Values estimated by a neural network for materials that may not exist (not calculations):

Calculations on RbScI3 in No. 194 with ML-HSE06 hybrid DFT yield an estimated band gap of 0.25 eV. Calculations on Ga3F8 in No. 71 with ML-GW (G0W0@r²SCAN) yield an estimated band gap of 7.45 eV. Calculations on Ca3CuO4 in No. 123 with ML-HSE06 hybrid DFT yield an estimated band gap of 2.80 eV. With ML-HSE06 hybrid DFT, we obtain for H2HgGeO4 in No. 31 an estimated band gap of 2.81 eV. With ML-HSE06 hybrid DFT, we obtain for NaLiC2O4·8H2O in No. 2 an estimated band gap of 6.20 eV. Calculations on Sr4GaSn7 in No. 166 with ML-HSE06 hybrid DFT yield an estimated band gap of 0.00 eV. Calculations on CsGa3(Se2O5)3(SeO3)2 in P-62c with ML-HSE06 hybrid DFT yield an estimated band gap of 5.13 eV. Calculations on ordered AcGa0.5Al0.5O3 in No. 123 with ML-HSE06 hybrid DFT yield an estimated band gap of 4.90 eV. With ML-HSE06 hybrid DFT, we obtain for AlO(NO3) in No. 14 an estimated band gap of 5.12 eV. Calculations on Ra3Tl4SnF12 in No. 161 with ML-HSE06 hybrid DFT yield an estimated band gap of 4.55 eV. Calculations on Pb2InNpBr8 in No. 10 with ML-HSE06 hybrid DFT yield an estimated band gap of 2.75 eV. With ML-HSE06 hybrid DFT, we obtain for Nb6As2S7 in Cm an estimated band gap of 0.00 eV. With ML-HSE06+D3, we obtain for ordered CuScTe0.5Se1.5 in No. 42 an estimated band gap of 1.13 eV. With ML-G0W0 with spin-orbit coupling, we obtain for Be3Te8SeO16Cl12 in No. 1 an estimated band gap of 4.44 eV. Calculations on C16H30N4O2Se2 in No. 2 with ML-HSE06 hybrid DFT yield an estimated band gap of 4.07 eV. Calculations on Gd2MnO2Te2 in C2/m with ML-HSE06 hybrid DFT yield an estimated band gap of 1.93 eV. With ML-HSE06 hybrid DFT, we obtain for Pb2GaIrO6 in No. 12 an estimated band gap of 0.36 eV. Calculations on Ga3BP4 in P2/m with ML-HSE06 hybrid DFT yield an estimated band gap of 1.10 eV. With ML-HSE06 hybrid DFT, we obtain for Ca6Nb6Sn2Se11O11 in P31m an estimated band gap of 0.32 eV. Calculations on YSc3Se4 in No. 65 with ML-HSE06 hybrid DFT yield an estimated band gap of 0.00 eV. Calculations on K2LiLuH6 in No. 225 with ML-HSE06 hybrid DFT yield an estimated band gap of 3.87 eV. Calculations on Pb2In2Te in Imm2 with ML-HSE06 hybrid DFT yield an estimated band gap of 0.00 eV. With ML-DD-r²SCANH with spin-orbit coupling, we obtain for Ag3AsO3 in No. 161 an estimated band gap of 2.25 eV. Calculations on Ba5MgB2N6 in I4/mmm with ML-GW (G0W0@r²SCAN) yield an estimated band gap of 2.14 eV.